## FrCoF3 (C2/m)
ML-r²SCAN+U results
B: 51 GPa

## Y21Zn3O16 (Pmma)
ML-r²SCAN results
maximum ρλ over the transport axes: 84 ×10⁻¹⁶ Ω m²